ML-r2SCAN+rVV10 with HSE06 band edges gives Ba$_3$V$_2$O$_8$(01$\bar{1}$2) covered by ZnGa$_2$O$_4$(100) a barrier height for electrons going from Ba$_3$V$_2$O$_8$ to ZnGa$_2$O$_4$ of -1.53 eV.

ML-r2SCAN+rVV10 with HSE06 band edges predicts that tetragonal BaTiO$_3$(100) covered by Na$_2$PtO$_2$(010) has a barrier height for electrons going from BaTiO$_3$ to Na$_2$PtO$_2$ of 1.58 eV.

ML-r2SCAN+rVV10 with HSE06 band edges gives trigonal GeO$_2$(10$\bar{1}$1) covered by RuSb$_2$(110) a barrier height for electrons going from GeO$_2$ to RuSb$_2$ of -1.47 eV.

ML-r2SCAN+rVV10 with HSE06 band edges predicts that R-3c AlF3(01-12) on Pnma TcAs3(100) has a barrier height for electrons going from TcAs$_3$ to AlF$_3$ of 3.10 eV.

ML-r2SCAN+rVV10 with HSE06 band edges predicts that rhombohedral Al$_2$O$_3$(01$\bar{1}$2) covered by AgAlO$_2$(11$\bar{2}$0) has a barrier height for electrons going from Al$_2$O$_3$ to AgAlO$_2$ of -4.01 eV.

ML-r2SCAN+rVV10 with HSE06 band edges gives AlInP$_2$(100) [zincblende (110)] covered by RbErS$_2$(10$\bar{1}$4) (remark: 4f levels left out) a barrier height for electrons going from AlInP$_2$ to RbErS$_2$ of 0.07 eV.

ML-r2SCAN+rVV10 with HSE06 band edges predicts that LaN(100) covered by NaInSe$_2$(10$\bar{1}$4) has a barrier height for electrons going from LaN to NaInSe$_2$ of 0.19 eV.

ML-r2SCAN+rVV10 with HSE06 band edges predicts that Si(100) covered by HfSiO$_4$(100) has a barrier height for electrons going from Si to HfSiO$_4$ of 1.44 eV.

ML-r2SCAN+rVV10 with HSE06 band edges gives I41/amd TbPO4(100) on P-3m1 CaMg2N2(0001) (remark: 4f levels left out) a barrier height for electrons going from CaMg$_2$N$_2$ to TbPO$_4$ of 0.72 eV.

ML-r2SCAN+rVV10 with HSE06 band edges predicts that InAs(110) covered by CaS(100) has a barrier height for electrons going from InAs to CaS of 1.84 eV.

ML-r2SCAN+rVV10 with HSE06 band edges predicts that ZnO(0001)B covered by RbAu(110) has a barrier height for electrons going from ZnO to RbAu of -0.23 eV.

ML-r2SCAN+rVV10 with HSE06 band edges gives Mg$_2$Sn(111) covered by Ge(111) a barrier height for electrons going from Mg$_2$Sn to Ge of 0.66 eV.

ML-r2SCAN+rVV10 with HSE06 band edges predicts that P63/mmc GaSe(0001) on C2/c Nb2O5(111) has a barrier height for electrons going from Nb$_2$O$_5$ to GaSe of 0.29 eV.

ML-r2SCAN+rVV10 with HSE06 band edges predicts that CuAlS$_2$(101) covered by BeTe(111)B has a barrier height for electrons going from CuAlS$_2$ to BeTe of 0.04 eV.

ML-r2SCAN+rVV10 with HSE06 band edges predicts that Pnma Ca2Sn(101) on P2/c GdTaO4(010) (remark: 4f levels left out) has a barrier height for electrons going from GdTaO$_4$ to Ca$_2$Sn of -0.23 eV.

ML-r2SCAN+rVV10 with HSE06 band edges gives MnO(100) covered by BaS(100) a barrier height for electrons going from MnO to BaS of -0.62 eV.

ML-r2SCAN+rVV10 with HSE06 band edges predicts that Te$_2$O$_5$(001) covered by FeP$_2$(101) has a barrier height for electrons going from Te$_2$O$_5$ to FeP$_2$ of 0.21 eV.

ML-r2SCAN+rVV10 with HSE06 band edges gives BaZrO$_3$(100) covered by t-ZrO$_2$(100) a barrier height for electrons going from BaZrO$_3$ to ZrO$_2$ of 0.68 eV.

ML-r2SCAN+rVV10 with HSE06 band edges gives AgLaOS(001) covered by BiOBr(001) a barrier height for electrons going from AgLaOS to BiOBr of -2.52 eV.

ML-r2SCAN+rVV10 with HSE06 band edges predicts that PbSe(110) covered by BaHBr(001) has a barrier height for electrons going from PbSe to BaHBr of 2.25 eV.

ML-r2SCAN+rVV10 with HSE06 band edges gives F-43m ScNiSb(110) on C2/c SrGa4O7(100) a barrier height for electrons going from SrGa$_4$O$_7$ to ScNiSb of -0.44 eV.

ML-r2SCAN+rVV10 with HSE06 band edges gives WSe$_2$(0001) covered by ThSe$_2$(100) a barrier height for electrons going from WSe$_2$ to ThSe$_2$ of -1.34 eV.

ML-r2SCAN+rVV10 with HSE06 band edges predicts that rhombohedral Al$_2$O$_3$(01$\bar{1}$2) covered by Ba$_3$As$_{14}$(010), fit 2 has a barrier height for electrons going from Al$_2$O$_3$ to Ba$_3$As$_{14}$ of -3.51 eV.

ML-r2SCAN+rVV10 with HSE06 band edges gives monoclinic Ga$_2$O$_3$(100) covered by Na$_2$Te(111) a barrier height for electrons going from Ga$_2$O$_3$ to Na$_2$Te of 1.41 eV.